Ir2Sr3Re [R-3m], (10-11) surface; ML-r²SCAN; vacuum work function 2.22 eV
intermetallic ZrTi2Co9 [R-3m], (10-11)-oriented surface; ML-r²SCAN; vacuum work function 3.88 eV
intermetallic InRh2Al [Fm-3m], (110)-oriented surface; ML-r²SCAN; vacuum work function 4.76 eV
intermetallic YIn7 [I4/m], (310)-oriented surface; ML-r²SCAN; vacuum work function 3.93 eV
intermetallic AgAuHg [P3m1], (11-20)-oriented surface; ML-r2SCAN+rVV10; vacuum work function 4.63 eV
neodymium nickel phosphide Nd2Ni12P7 [P-6], (21-31)-oriented surface; ML-r²SCAN; vacuum work function 4.19 eV
La3SiB4 [P-6m2], (11-20) surface; ML-GGA-PBEsol; vacuum work function 2.46 eV
intermetallic Pa3Au4In2 [C2/m], (112)-oriented surface; ML-r2SCAN+rVV10; vacuum work function 3.90 eV